Machine-learning estimates, not calculations

[surrogate r2SCAN+rVV10] CuNbO₃(110) on NaI(100): W_sep = 0.56 J m-2
[surrogate r2SCAN+rVV10] Cu(100) on BaAg₅(112̄1): W_sep = 2.17 J m-2
[surrogate r2SCAN+rVV10] ScGe(010) on FeRh(100): W_sep = 2.73 J m-2
[surrogate r2SCAN+rVV10] Pm-3m ScAl3(100) on P63/mmc Ru(10-10): W_sep = 4.4 J m-2
[surrogate r2SCAN+rVV10] Nb₅Se₄(100) on rhombohedral Al₂O₃(011̄2) (remark: this method failed a lab check: work of separation): W_sep = 0.45 J m-2
[surrogate r2SCAN+rVV10] Y₂BiO₂(001) on LaBi(100): W_sep = 1.5 J m-2
[surrogate r2SCAN+rVV10] TaS₂(0001) on trigonal GeO₂(101̄0) (remark: this method failed a lab check: work of separation): W_sep = 0.56 J m-2
[surrogate r2SCAN+rVV10] MgAl₂O₄(100) on orthorhombic CsPbBr₃(010): W_sep = 1.12 J m-2
[surrogate r2SCAN+rVV10] Fm-3m BaS(100) on P-4m2 AlInP2(001) [zincblende (100)]: W_sep = 0.68 J m-2
[surrogate r2SCAN+rVV10] Na₂O(111) on NaHoS₂(0001): W_sep = 0.89 J m-2
[surrogate r2SCAN+rVV10] Ni(110) on monoclinic MoO₂(010): W_sep = 1.83 J m-2
[surrogate r2SCAN+rVV10] Fm-3m YH2(111) on I4/mmm In(001): W_sep = 1.31 J m-2
[surrogate r2SCAN+rVV10] P-6m2 WC(10-10) on Cmmm BiTi8O7(010): W_sep = 2.82 J m-2
[surrogate r2SCAN+rVV10] Fm-3m Tl2PtCl6(111) on P63mc InN(0001)B: W_sep = 0.84 J m-2
[surrogate r2SCAN+rVV10] Ba₂ZnN₂(001) on monoclinic Al₂O₃(100): W_sep = 0.55 J m-2
[surrogate r2SCAN+rVV10] RuO₂(100) on PbI₂(0001) (remark: this method failed a lab check: work of separation): W_sep = 0.26 J m-2